Machine-learning estimates, not calculations

1. NbSi₂ (101̄0) (P6₂22)/Cu₁₅Si₄ (110) (I4̄3d) stack: ML-estimated r2SCAN+rVV10 ideal work of separation (W_sep) 3.68 J/m²